# ML estimates for possibly hypothetical materials (not simulated directly)

With ML-r2SCAN, we obtain for tetragonal Sc₄PaSb₄As₂Se (P4mm) a density of states at the Fermi level of 0.32 per eV per atom. Calculations on orthorhombic Cu₃Au₈Zn₂ (Cmmm) with ML-r2SCAN yield a density of states at the Fermi level of 0.28 per eV per atom. Calculations on tetragonal AlBO (P4/mmm) with ML-r²SCAN+rVV10 yield a density of states at the Fermi level of 0.13 per eV per atom. Calculations on BaTiPd2Ga (I-4m2) with ML-r2SCAN yield a density of states at the Fermi level of 0.9 per eV per atom. Calculations on hexagonal Mg₉Ti₄Nb₂Bi₄ (P6̄2m) with ML-r2SCAN yield a density of states at the Fermi level of 0.48 per eV per atom. With ML-r2SCAN, we obtain for monoclinic La₂PdIn₂ (C2/m) a density of states at the Fermi level of 0.71 per eV per atom. With ML-r²SCAN+U+rVV10, we obtain for K5V3Cl12 (P-62m) a density of states at the Fermi level of 0.40 per eV per atom. With ML-r2SCAN, we obtain for orthorhombic Rb₁₂Zn₂₁Bi₂As₂₁ (Cmcm) a density of states at the Fermi level of 0.11 per eV per atom.